melt-quenched amorphous indium zinc silicon oxide (In0.64Zn0.27Si0.09O1.41) by ML-r²SCAN+rVV10 (remark: a learned potential made the glass) -> formation energy -1.86 eV/atom
FGe2S4 (No. 15) by ML-r²SCAN+rVV10 -> bulk modulus 17.4 GPa
RbLiZnSe2 (I-4m2) by ML-r²SCAN -> hole mass 1.07 m_e
V2AlC on GaSb(001) by ML-r²SCAN with HSE06 band edges (remark: this method failed a lab check) -> electron barrier 0.33 eV
Ca3Hf2N6Zr (No. 12) by ML-r²SCAN (remark: without LO-TO splitting) -> highest zone-center phonon frequency 639 cm⁻¹
Co2RhTi3 (No. 123), (110) slab by ML-RPBE -> adsorption energy of H by RPBE -0.72 eV
SiO2/HfO2 (amorphous, oxide dipole layer with Pb/Nb = 75/25) by ML-r²SCAN (remark: a learned potential made the glass; this method failed a lab check; the HfO2 is largely crystalline) -> threshold shift -0.725 V
BaAs2O6 (P-31m) by ML-HSE -> electronic permittivity 3.18